# Output of a DFT surrogate for real and hypothetical materials (not simulated directly)

| formula | space group | functional | estimated E_g [eV] |
|---|---|---|---|
| ThSiS4 | P63/mmc, no. 194 | ML-G0W0 with spin-orbit coupling | 3.16 |
| Li2CdSnS4 | C2, no. 5 | ML-HSE06 | 3.11 |